# Approximate values from a learned model for real and hypothetical materials

RbNaCeH6 (C2); ML-r²SCAN+rVV10; density of states effective mass for electrons 15 m_0
C12H12Cl4N2O2Bi (P-1); ML-r²SCAN+rVV10; density of states effective mass for electrons 6 m_0
CuO6SbSr2 (Fm-3m); ML-r²SCAN; density of states effective mass for electrons 5 m_0
MnO14P4V (P1); ML-r²SCAN+U; density of states effective mass for electrons 5 m_0
Ag2O6PdTe (P-31c); ML-r²SCAN; density of states effective mass for electrons 3 m_0
HfLu4O16Sr5Te (P-31c); ML-r²SCAN; density of states effective mass for electrons 0.6 m_0
NiMnAs2O7 (P21/c); ML-r²SCAN+U; density of states effective mass for electrons 0.4 m_0
MnO7P2Zn (P21/c); ML-r²SCAN+U; density of states effective mass for electrons 0.5 m_0
AsSbSr2Zn (P-1); ML-r²SCAN+rVV10; density of states effective mass for electrons 1.4 m_0
Ca2F8Ti (C2/m); ML-r²SCAN; density of states effective mass for electrons 22 m_0
BiLaS3 (P21/c); ML-r²SCAN+rVV10; density of states effective mass for electrons 2.2 m_0
CaF5Ti (C2/c); ML-r²SCAN+U; density of states effective mass for electrons 17 m_0
Ba2PaRb3Se6 (C2/m); ML-r²SCAN+rVV10; density of states effective mass for electrons 27 m_0
Ba2InPS5 (Cmc21); ML-r²SCAN+rVV10; density of states effective mass for electrons 1.1 m_0
GaNd2O7Sb (Imma); ML-r²SCAN; density of states effective mass for electrons 0.4 m_0
Br6SnV2 (C2/m); ML-r²SCAN+U+rVV10; density of states effective mass for electrons 1.8 m_0
ordered Cs0.75Na0.25Cl (Fm-3m); ML-r²SCAN; density of states effective mass for electrons 0.4 m_0
LiCa3YMg3SeS7 (Cm); ML-r²SCAN; density of states effective mass for electrons 0.7 m_0
Ca2F14GaSr2V (P1); ML-r²SCAN+U; density of states effective mass for electrons 17 m_0
C15N2Na14OS2 (P312); ML-r²SCAN+rVV10; density of states effective mass for electrons 1.7 m_0
Be2MgS3 (Cc); ML-r²SCAN; density of states effective mass for electrons 0.5 m_0
Mn2O13P4 (P21/c); ML-r²SCAN+U; density of states effective mass for electrons 8 m_0
Ce2Ge3O18Pu3Th (Cc); ML-r²SCAN+U; density of states effective mass for electrons 17 m_0
CaCs2GeO4 (I-4); ML-r²SCAN; density of states effective mass for electrons 0.4 m_0
CuO24P6Sb3 (R3); ML-r²SCAN+U; density of states effective mass for electrons 17 m_0
Cu2O4Pd (Imma); ML-r²SCAN+U; density of states effective mass for electrons 2.1 m_0
HgO6SeSn (P-31c); ML-r²SCAN; density of states effective mass for electrons 0.21 m_0
Br6Li2SnZn (P1); ML-r²SCAN+rVV10; density of states effective mass for electrons 2.0 m_0
ordered AuBr0.75Cl0.25 (Cmm2); ML-r²SCAN+rVV10; density of states effective mass for electrons 0.6 m_0
K2UF8 (P21/c); ML-r²SCAN; density of states effective mass for electrons 36 m_0
BaPdF4 (C2/c); ML-r²SCAN; density of states effective mass for electrons 11 m_0
Br6EuRb4 (R-3c); ML-r²SCAN+rVV10; density of states effective mass for electrons 0.3 m_0